Formula & Symmetry & Case & Functional & Remark & Result \\
\hline
V2CrTcO2F8 & C2/m & - & ML-r2SCAN+U & - & hole effective mass m$_p$* 6.5 m0 \\
α-Se$_2$Br$_2$ & - & - & ML-r2SCAN+rVV10 & - & estimated E$_g$ 1.65 eV \\
Ag$_2$Al$_2$SeS$_3$ & C2 & $\mathrm{Pm_{Ag}}$ & ML-r2SCAN with HSE06 band edges & further charges may be stable; 4f levels left out & transition level ε(1+/0) measured from the VBM 2.40 eV \\
C$_3$H$_6$ClNO & P2$_1$/c & - & ML-DD-r2SCANH & - & estimated E$_g$ 8.29 eV \\